# Machine-learning estimates for possibly hypothetical materials (not calculations)

Crystal & Symmetry & Method & Result \\
\hline
K3NaTa4S12 & Pnma & ML-r2SCAN+rVV10 & distance to the next valence band 0.000 eV \\
LiBrO4·3H2O & P63mc & ML-r2SCAN + SOC & conduction spin splitting 0.0 meV \\
GeNb$_{4}$Se$_{4}$S$_{4}$ & F-43m & ML-DFT (r2SCAN) & states at the Fermi level 0.589 per eV per atom \\
Ba2Zn2GeSn & P4mm & ML-DFT (r2SCAN) & absorption of a small sphere in water (700 to 1350 nm) 3.10 μm²/μm³ \\